Machine-learning estimates, not calculations

Formula, Symmetry, Case, Method, Result
m-ZrO2, -, nearest-neighbor B_{Zr}–Si_{Zr} pair, ML-predicted HSE06, binding energy of the complex (> 0 is attractive) for (B_{Zr}–Si_{Zr})⁺ from B_{Zr}⁰ + Si_{Zr}⁺ 1.06 eV
4H-SiC, P63mc, Al on C's site next to Ti on C's site, ML-predicted HSE06, binding energy of the complex (> 0 is attractive) for (Al_{C}–Ti_{C})⁰ from Al_{C}⁰ + Ti_{C}⁰ 0.59 eV